Machine-learning estimates, not calculations

Calculations on the nearest-neighbour pair of one Mo atom in place of a host Hf atom and one Sn atom in place of a host Hf atom in monoclinic HfO2 with ML-predicted HSE06 yield a binding energy (positive if they attract) (Mo_Hf(+1) + Sn_Hf(0) → Mo_Hf–Sn_Hf(+1)) of 0.07 eV. With estimated HSE06, we obtain for Mo at a site normally held by Ga and K at an interstitial site on neighbouring sites in wurtzite GaN (remark: shallow levels aren't counted) a +3/+2 level, VBM-referenced of 1.04 eV. Calculations on a vacancy on the Al site next to an extra, interstitial Na atom in α-Al2O3 (R-3c) with surrogate HSE06 (remark: shallow levels aren't counted) yield a +1/0 ionization level above the VBM of 0.95 eV. Calculations on substitutional Ga on the Si site adjacent to substitutional O on the C site in 3C-SiC (F-43m) with ML-HSE06 yield a defect-pair binding energy for Ga_Si(-1) + O_C(+2) → Ga_Si–O_C(+1) of 1.81 eV.